Surrogate-model predictions

When As on Si's site next to Mg on Si's site in 4H-SiC [P63mc] is calculated with ML-estimated HSE06 (remark: shallow levels aren't counted), the transition level for +1/0 relative to the VBM is 0.31 eV. When the 1NN complex of Mo on the Al sublattice with the Lu_Al substitutional defect in w-AlN is calculated with surrogate HSE06 (remark: shallow levels aren't counted), the ε(+1/0) above the valence band maximum is 3.32 eV. We ran surrogate HSE06 on the Co_i-N_i complex in bixbyite In2O3 (remark: shallow levels aren't counted) and found that its E(+1/0) − E_VBM is 2.33 eV. When interstitial copper beside substitutional molybdenum on the gallium sublattice in β-Ga2O3 is calculated with ML-estimated HSE06 (remark: shallow levels aren't counted), the +2/+1 ionization level above the VBM is 2.75 eV. We ran surrogate HSE06 on Cl on the Ge site next to a Cl_i interstitial in germanium (remark: shallow levels aren't counted) and found that its position of the +2/+1 level above the VBM is 0.31 eV. We ran ML-estimated HSE06 on the nearest-neighbour pair of one Al atom in place of a host Si atom and one Pd atom in place of a host Ge atom in zinc-blende SiGe [F-43m] (an ordered alloy) (remark: shallow levels aren't counted) and found that its thermodynamic charge transition level (0/-1) from the valence band is 0.42 eV. We ran surrogate HSE06 on one W atom in place of a host Hf atom and one P atom in place of a host Hf atom on neighbouring sites in monoclinic HfO2 (remark: shallow levels aren't counted) and found that its thermodynamic charge transition level (-3/-4) from the valence band is 5.45 eV. When the Fe_Mg-Zr_Mg complex in MgO [Fm-3m] is calculated with estimated HSE06 (remark: shallow levels aren't counted), the position of the +3/+2 level above the VBM is 2.42 eV. When the F_N-Ga_i complex in wurtzite GaN is calculated with ML-predicted HSE06 (remark: shallow levels aren't counted), the E(+1/0) − E_VBM is 3.02 eV. When Be on the Al sublattice adjacent to the C_Al substitutional defect in α-Al2O3 [R-3c] is calculated with ML-estimated HSE06 (remark: shallow levels aren't counted), the +1/0 level, VBM-referenced is 1.28 eV. We ran ML-estimated HSE06 on As on the Si sublattice and a single Na interstitial side by side in α-quartz SiO2 (remark: shallow levels aren't counted) and found that its transition level above valence band (0/-2) is 7.19 eV. When B on W's site next to a vacancy of S in bulk 2H-WS2 is calculated with ML-predicted HSE06 (remark: shallow levels aren't counted), the 0/-2 charge-state transition energy above the VBM is 0.67 eV.